Learned estimates of DFT results for real and hypothetical materials.

Calculations on Ti9GaMg2 [P4/mmm, No. 123] with ML-DFT (r2SCAN) yield a cohesive energy of 4.09 eV per atom. Calculations on Mg3Hf2O7 [Cmc21, No. 36] with ML-DFT (r2SCAN) yield a double refraction of 0.026. With ML-DFT (r2SCAN), we obtain for ordered KIn0.75Al0.25P [I41/amd, No. 141] (at T = 300 K) a κ_lat (grain size 100 nm) of 1.01 W/(m·K). With ML-r²SCAN + SOC, we obtain for Ba2AlHO3 [I4mm, No. 107] a valence-band spin splitting of 0.51 meV. Calculations on In2W3O12 [C2/c, No. 15] with ML-DFT (r2SCAN) yield a Debye characteristic temperature of 312 K. Calculations on Sr2CaPd3Bi4 [P-4m2, No. 115] with ML-r²SCAN+rVV10 yield an elastic constant C33 of 87 GPa. With ML-r²SCAN+rVV10 and r²SCAN, we obtain for ordered Hg0.5Zn0.5S [Pmn21, No. 31] a largest piezoelectric energy harvesting (PEH) figure of merit of 2.24 GPa. With ML-r²SCAN+rVV10 with HSE06 band edges, we obtain for P42/nmc Zn3P2(001) on C2/c Ba2ZnO3(001) a CBO (film relative to the substrate) of -0.45 eV. With ML-DFT (r2SCAN), we obtain for Ni2ZnAl [P-3m1, No. 164] a min(E_non-FM) − EFM of 2 meV per magnetic atom. Calculations on Ho4Mg3Sc8Cu3 [P-3m1, No. 164] with ML-DFT (r2SCAN) yield a localized surface plasmon resonance quality factor −ε1/ε2 at 633 nm of 0.24. With ML-r²SCAN shifted to the HSE06 gap, we obtain for BeInPO4 [Pna21, No. 33] a birefringence at 589 nm of 0.088. Calculations on NbTiCSe [P-3m1] with ML-DFT (r2SCAN) yield a ⟨ε2^inter⟩ (800–2500 nm) of 34.4.